Machine-learning estimates, not calculations

According to ML-estimated HSE06, substitutional Zr on the Si sublattice beside Ca at a Si site in β-Si3N4 in P63/m has a pair binding energy (Ca_Si(+1) + Zr_Si(0) → Ca_Si–Zr_Si(+1)) of 0.44 eV.

According to ML-HSE06, Bi at a site normally held by Si with an extra Ni atom between lattice sites as its nearest neighbour in zinc-blende SiGe (an ordered alloy) has a binding energy (attraction positive) for Bi_Si(+1) + Ni_i(0) → Bi_Si–Ni_i(+1) of 0.05 eV.

At the ML-estimated HSE06 level, Si replacing a F atom next to Sr substituting for Ca in fluorite CaF2 shows a complex binding energy with E_F at mid-gap of 0.54 eV.

According to surrogate HSE06, the K interstitial adjacent to a single Ge vacancy in diamond-cubic Ge in Fd-3m has a defect-pair binding energy for v_Ge(-3) + K_i(+1) → v_Ge–K_i(-2) of 1.39 eV.

According to estimated HSE06, As on Te's site next to Ba on Cd's site in zinc-blende CdTe in F-43m has a E_B (neutral) of 0.36 eV.

According to surrogate HSE06, B in place of one Si atom paired with a P atom occupying an O site in low quartz (SiO2) has a charge-neutral pair binding energy of 3.76 eV.

According to ML-HSE06, the nearest-neighbour pair of Ga at an interstitial site and a single Be interstitial in β-Ga2O3 has a complex binding energy for total charge +1 of 0.72 eV.

According to ML-estimated HSE06, an extra, interstitial Cl atom beside B substituting for N in bulk hexagonal BN has an energy released by the reaction B_N(0) + Cl_i(+1) → B_N–Cl_i(+1) of 2.03 eV.

According to estimated HSE06, interstitial K next to an O interstitial in crystalline InGaZnO4, with Ga and Zn ordered in rows has a defect-pair binding energy for K_i(+1) + O_i(+1) → K_i–O_i(+2) of -0.29 eV.

According to surrogate HSE06, a complex of the C-on-P substitution and a single Te atom replacing P at nearest-neighbour separation in zinc-blende InP has a binding energy (positive if they attract) (C_P(-1) + Te_P(+1) → C_P–Te_P(0)) of 0.39 eV.

According to ML-HSE06, one K atom in an interstitial position in the first coordination shell of the Cu interstitial in C in Fd-3m has a binding energy (positive if they attract) (Fermi level at the conduction band's bottom) of 2.18 eV.

According to ML-HSE06, a nearest-neighbor pair of bismuth replacing a silicon atom and silver on the silicon site in diamond cubic Si in Fd-3m has a binding energy (positive if they attract) (Ag_Si(-1) + Bi_Si(0) → Ag_Si–Bi_Si(-1)) of 1.21 eV.

According to ML-estimated HSE06, a magnesium atom occupying a silicon site beside fluorine replacing a carbon atom in 4H-SiC in P63mc has a binding energy with the Fermi level at the valence band's top of 2.17 eV.

According to ML-predicted HSE06, the nearest-neighbour pair of a single Hf atom replacing Ga and B on the Ga sublattice in wurtzite GaN has a binding energy at E_F = the conduction band's bottom of 0.16 eV.

According to surrogate HSE06, the F_O-Fe_i complex in monoclinic HfO2 has a binding energy, neutral complex from neutral partners of 0.65 eV.

According to ML-HSE06, the O_Al-Cu_i complex in α-Al2O3 in R-3c has a stabilization energy of the pair in O_Al(-3) + Cu_i(+1) → O_Al–Cu_i(-2) of 3.59 eV.